Machine-learning estimates, not calculations

monoclinic HfO2 (space group P21/c), W on the Hf sublattice immediately neighbouring one C atom in an interstitial position
functional: ML-HSE06
remark: shallow levels aren't counted
transition level above valence band (+4/+2): 2.43 eV

bixbyite Y2O3, nearest-neighbour configuration of one Nb atom in place of a host Y atom and one In atom in place of a host Y atom
functional: surrogate HSE06
remark: shallow levels aren't counted
0/-1 level, VBM-referenced: 5.08 eV

bulk 2H-WS2, Mg substituting for W next to a F_i interstitial
functional: estimated HSE06
remark: shallow levels aren't counted
-3/-4 level relative to the VBM: 1.51 eV

CaF2 (space group Fm-3m), S_F-Be_i complex
functional: ML-HSE06
remark: shallow levels aren't counted
location of ε(+2/+1) above the valence band edge: 2.78 eV

SiGe, ordered as zinc blende (the real alloy is random), C on Si's site next to interstitial Fe
functional: estimated HSE06
remark: shallow levels aren't counted
thermodynamic +1/0 level above the valence band: 0.59 eV

θ-Al2O3, nearest-neighbor pair of substitutional Zn on the Al sublattice and a N_O substitution
functional: surrogate HSE06
remark: shallow levels aren't counted
thermodynamic 0/-1 level above the valence band: 2.13 eV

diamond (C), first-neighbour pair formed by a single O atom replacing C and a single Li interstitial
functional: ML-estimated HSE06
remark: shallow levels aren't counted
transition level above valence band (0/-1): 3.36 eV

wurtzite AlN, single Ge atom replacing Al as a nearest neighbour of Sn substituting for Al
functional: ML-predicted HSE06
remark: shallow levels aren't counted
transition level above valence band (+2/0): 3.91 eV

InGaZnO₄ (space group P2/m), interstitial vanadium adjacent to a Li-for-Zn substitution, an ordered alloy
functional: ML-estimated HSE06
remark: shallow levels aren't counted
transition level above valence band (+1/0): 2.93 eV

β-Ga2O3, Mo on Ga's site next to interstitial C
functional: estimated HSE06
remark: shallow levels aren't counted
transition level for +3/+2 relative to the VBM: 1.78 eV

hexagonal La2O3, Al_La-Ta_La pair
functional: estimated HSE06
remark: shallow levels aren't counted
(0/-1) level measured from the valence band maximum: 4.78 eV

cubic GaP, nearest-neighbour pair of Zn substituting for Ga and Ag at a site normally held by Ga
functional: surrogate HSE06
remark: shallow levels aren't counted
0/-1 level, VBM-referenced: 0.12 eV